Estimated by a model fitted to DFT

ML-predicted HSE06 gives Cu at an interstitial site paired with one Ni atom in an interstitial position at nearest-neighbour distance in rutile SnO2 (space group P42/mnm) a reaction energy gain for Cu_i(+1) + Ni_i(0) + e⁻ → Cu_i–Ni_i(0) of 0.47 eV. surrogate HSE06 predicts that the F_i defect directly beside a single O interstitial in zinc-blende GaAs (space group F-43m) has a binding energy (positive if they attract) (Fermi level at mid-gap) of 0.39 eV.